Surrogate-model predictions

At the ML-predicted HSE06 level, Sc on Hf's site next to Si on Hf's site in HfO2 (space group Pca21) (remark: shallow levels aren't counted) shows a charge-state transition level (+/0) under the CBM of 5.35 eV.
At the ML-estimated HSE06 level, Na on Al's site next to a vacancy of Al in wurtzite AlN (space group P63mc) (remark: shallow levels aren't counted) shows a charge-state transition level (2-/3-) under the CBM of 2.64 eV.
According to surrogate HSE06, a nearest-neighbor F_{i}–N_{Ge} pair in Ge (remark: shallow levels aren't counted) has a charge-state transition level (0/2-) under the CBM of 0 eV.
At the estimated HSE06 level, a nearest-neighbor Li_{Zr}–La_{Hf} pair in monoclinic ordered Hf0.5Zr0.5O2 (space group Pc, no. 7) (ordered alloy phase) (remark: shallow levels aren't counted) shows a charge-state transition level (2-/4-) under the CBM of 3.53 eV.